ML estimates for materials that may not exist (not first-principles results):

- CeTi2CI2BrCl2 in Pmn21: ML-r²SCAN+U+rVV10 energy offset of the next same-spin conduction band 0.01 eV
- KCeCaS3 in Cmcm, No. 63: ML-r²SCAN+rVV10 energy offset of the next same-spin conduction band 0.04 eV
- MnTi2O6 in C2/m, No. 12: ML-r²SCAN+U energy offset of the next same-spin conduction band 0.28 eV
- Hg2Mo2F11 in P3_2, No. 145: ML-r²SCAN+U energy offset of the next same-spin conduction band 0.18 eV
- SrYSc3CoO7 in P2/c, No. 13: ML-r²SCAN+U energy offset of the next same-spin conduction band 0.06 eV
- BaFe(SbO4)F2 in P2_1/c, No. 14: ML-r²SCAN+U energy offset of the next same-spin conduction band 0.00 eV
- Mn(BF4)F in C2/c, No. 15: ML-r²SCAN+U energy offset of the next same-spin conduction band 0.70 eV
- Ge16H20Cl2FePtN6O2 in P-1, No. 2: ML-r²SCAN+rVV10 energy offset of the next same-spin conduction band 0.12 eV
- ZnTiMo(PO4)3 in Cc, No. 9: ML-r²SCAN+U energy offset of the next same-spin conduction band 0.01 eV
- Zn2CrNbO6 in I4/m: ML-r²SCAN+U energy offset of the next same-spin conduction band 0.23 eV
- Eu(OK)F in P6_3mc, No. 186: ML-r²SCAN energy offset of the next same-spin conduction band 0.59 eV
- V2W3O12 in Pbcn, No. 60: ML-r²SCAN+U energy offset of the next same-spin conduction band 0.01 eV
- TlCr3S5 in C2/m: ML-r²SCAN energy offset of the next same-spin conduction band 0.06 eV
- K3NaCeVCl10 in P-1: ML-r²SCAN+U energy offset of the next same-spin conduction band 0.35 eV
- EuMg12H12 in F-43m, No. 216: ML-r²SCAN energy offset of the next same-spin conduction band 0.19 eV
- TlVP2O7 in P2_1/c, No. 14: ML-r²SCAN+U energy offset of the next same-spin conduction band 0.00 eV
- NaV3CoO6 in R-3c: ML-r²SCAN+U energy offset of the next same-spin conduction band 0.01 eV
- LiSrCr3CuO8 in Amm2, No. 38: ML-r²SCAN+U energy offset of the next same-spin conduction band 0.07 eV
- Mg7PtV16O48 in P-1, No. 2: ML-r²SCAN energy offset of the next same-spin conduction band 0.04 eV
- Tl3Ba2NpS6 in C2/m: ML-r²SCAN energy offset of the next same-spin conduction band 0.02 eV
- SrCoTe3O8 in C2: ML-r²SCAN+U energy offset of the next same-spin conduction band 0.07 eV
- Bi2BeFeO6 in R3: ML-r²SCAN+U energy offset of the next same-spin conduction band 1.61 eV
- Ni3(AsO4)2 in P2_1/c, No. 14: ML-r²SCAN+U energy offset of the next same-spin conduction band 0.61 eV
- ZnIr2Se4 in Ima2, No. 46: ML-r²SCAN energy offset of the next same-spin conduction band 0.12 eV
- CuFeI2Cl2 in C2, No. 5: ML-r²SCAN+U+rVV10 energy offset of the next same-spin conduction band 0.03 eV
- PbNi(PO4)2 in C2/m, No. 12: ML-r²SCAN+U energy offset of the next same-spin conduction band 1.23 eV
- BaGd2F8 in C2/m, No. 12: ML-r²SCAN energy offset of the next same-spin conduction band 0.01 eV
- Li10Mg2Cu2O9 in P-1, No. 2: ML-r²SCAN+U energy offset of the next same-spin conduction band 0.09 eV
- SrFeV4O12 in Imm2, No. 44: ML-r²SCAN+U energy offset of the next same-spin conduction band 0.04 eV
- Fr3Na2UCl9 in P-3m1: ML-r²SCAN+U energy offset of the next same-spin conduction band 0.05 eV
- Na2RuCl2F4 in P-1: ML-r²SCAN energy offset of the next same-spin conduction band 0.02 eV
- Gd2Ge2O7 in C2, No. 5: ML-r²SCAN+U energy offset of the next same-spin conduction band 0.65 eV